Estimated by a model fitted to DFT

surrogate r2SCAN+rVV10 predicts that Td-WTe$_{2}$(001)/monoclinic Hf$_{2}$Te(100) has an ideal work of separation of 0.76 J m⁻². surrogate r2SCAN+rVV10 predicts that tetragonal Y$_{2}$BiO$_{2}$(101)/orthorhombic InS(010) (remark: this method failed a lab check: work of separation) has an ideal work of separation of 1.51 J m⁻². surrogate r2SCAN+rVV10 gives Pm-3n Nb3Ge(100) on Ia-3 Sc2O3(100) (remark: this method failed a lab check: work of separation) an ideal work of separation of 1.94 J m⁻². surrogate r2SCAN+rVV10 predicts that the Pd(001)/wurtzite-type GaN(10−10) interface (remark: this method failed its lab check) has an ideal work of separation of 2.6 J m⁻². surrogate r2SCAN+rVV10 gives P6/mmm YGa2(10-11) on Ibam Na3AgO2(001) (remark: this method failed a lab check: work of separation) an ideal work of separation of 0.98 J m⁻². surrogate r2SCAN+rVV10 gives hexagonal MoC(10-10)/rock-salt MgO(100) (remark: this method failed a lab check: work of separation) an ideal work of separation of 1.11 J m⁻². surrogate r2SCAN+rVV10 predicts that fcc Pt(110)/orthorhombic InPO$_{4}$(001) (remark: this method failed a lab check: work of separation) has an ideal work of separation of 1.71 J m⁻². surrogate r2SCAN+rVV10 gives rhombohedral NiS(11-20)/fluorite CaF$_{2}$(110) (remark: this method failed a lab check: work of separation) an ideal work of separation of 0.36 J m⁻². surrogate r2SCAN+rVV10 predicts that the Cd(0001)/cuprite-type Cu$_{2}$O(111) interface (remark: this method failed a lab check: a work of adhesion's change between two substrates) has an ideal work of separation of 1.23 J m⁻². surrogate r2SCAN+rVV10 predicts that orthorhombic FeAl$_{6}$(100)/tetragonal Hf$_{3}$Ge$_{2}$(110) has an ideal work of separation of 3.27 J m⁻². surrogate r2SCAN+rVV10 predicts that Fm-3m Rh(110) on I-4 ZnGa2Se4(001) (remark: this method failed a lab check: work of separation) has an ideal work of separation of 2.97 J m⁻². surrogate r2SCAN+rVV10 predicts that P-3m1 MgI2(0001) on P42/mnm MnO2(110) has an ideal work of separation of 0.3 J m⁻².